Approximate values from a learned model for real and hypothetical materials.

Crystal & Symmetry & Method & Position of the reflectivity dip [nm] \\
\hline
Ca2Zn7Ag & P-4m2 & ML-DFT-r2SCAN & 471 \\
Zr3VAg3Bi5 & R-3m & ML-DFT-r2SCAN & 506 \\